Estimates from a network trained on simulations for possibly hypothetical materials (not simulated directly)

| formula | space group | system | method | work function Φ [eV] |
|---|---|---|---|---|
| ordered Mg₀.₅Zn₀.₅Zr₃ | P4/mmm | (201) surface plane | ML-DFT (r2SCAN) | 3.68 |
| UFePd₆ | P4/mmm | (001) surface plane | ML-DFT (r2SCAN) | 4.38 |
| Ra₂Zr₆N₉ | P6₂22 | (112̄0) surface plane | ML-DFT (r2SCAN) | 2.25 |
| ZrBeSe2 | P4/mmm | (221) surface | ML-DFT (r2SCAN) | 4.01 |
| Ti₅Cu₄Al | P4/mmm | (111) surface plane | ML-DFT (r2SCAN) | 3.98 |
| Mn₆AsPN₂ | P4̄m2 | (110) surface plane | ML-DFT (r2SCAN) | 3.91 |
| Ni₂AgPb₄ | R3̄m | (0001) surface plane | ML-DFT (r2SCAN) | 3.90 |
| Zr₅Sc₃Se₃O₂ | I4/mcm | (210) surface plane | ML-DFT (r2SCAN) | 3.29 |
| Cs₂In₇Sb | P4mm | (100) surface plane | ML-r²SCAN+rVV10 | 3.33 |
| Y₃As₂S | P3̄m1 | (0001) surface plane | ML-DFT (r2SCAN) | 3.80 |
| Zr₃PbC | Cmcm | (112) surface plane | ML-DFT (r2SCAN) | 3.64 |
| Ba₄F₃ | R3̄m | (011̄8) surface plane | ML-r²SCAN+D4 | 2.24 |
| CuIrTe₄ | P3̄m1 | (0001) surface plane | ML-r²SCAN+rVV10 | 4.94 |
| La₂Pd₃AuSn₂ | P3m1 | (101̄1) surface plane | ML-DFT (r2SCAN) | 3.40 |
| Mg₂Sc₁₂SiB₁₆ | Cmmm | (151) surface plane | ML-DFT (r2SCAN) | 3.42 |
| AgZn₄Ga₄ | I4/mmm | (111) surface plane | ML-DFT (r2SCAN) | 4.21 |